Estimates for ideal, clean interfaces

Compound  Functional  Remark  Work of separation W_sep [J/m^2]
Ta2Se (001) on a Ho (10-11) substrate  ML-predicted r²SCAN+rVV10  -  1.6
CuAu(101) on Mo-ended Mo3Si(110) (A15 structure)  ML-predicted r²SCAN+rVV10  this method has passed no lab check, and failed one on pairs that react  3.4
Pd3Sn (111) on a MoSe2 (0001) substrate  ML-predicted r²SCAN+rVV10  this method failed a lab check: work of separation  0.9
Co2Al9 (001) on a PtS2 (0001) substrate  ML-predicted r²SCAN+rVV10  this method failed a lab check: work of separation  1.2
CsICl2 (10-11) on an YF3 (010) substrate  ML-predicted r²SCAN+rVV10  -  0.2
CuPd(110) on SrO(110) (rock salt structure)  ML-predicted r²SCAN+rVV10  this method failed a lab check: a work of adhesion's change between two substrates  1.5
Cu (110) on a Ba2SnO4 (001) substrate  ML-predicted r²SCAN+rVV10  this method failed a lab check: work of separation  1
P21/m Pt6Si5(001) on P4/mmm CuAu(110)  ML-predicted r²SCAN+rVV10  -  2.9
BaCu4S3 (010) on an AgScSe2 (10-10) substrate  ML-predicted r²SCAN+rVV10  -  0.5
YCu5 (10-10) on a Bi2O3 (10-1) substrate  ML-predicted r²SCAN+rVV10  this method failed a lab check: work of separation  1.3
BiO2 (100) on an YTaO4 (001) substrate  ML-predicted r²SCAN+rVV10  -  0.4
Ti2AlN (0001) on an AlInN2 (100) [wurtzite (11-20)] substrate  ML-predicted r²SCAN+rVV10  this method failed a lab check: work of separation  3.8
I4/mcm Zr2Ni(101) on Cmcm AgCuS(100)  ML-predicted r²SCAN+rVV10  this method failed a lab check: work of separation  3
YPt3 (100) on a RbLaSe2 (10-14) substrate  ML-predicted r²SCAN+rVV10  this method failed a lab check: work of separation  1.4
NbAu2 (10-10) on a cubic GaN (111)B substrate  ML-predicted r²SCAN+rVV10  this method failed a lab check: work of separation  4.1
P42/nmc ZrO2(101) on R-3m CsICl2(01-12)  ML-predicted r²SCAN+rVV10  -  0.4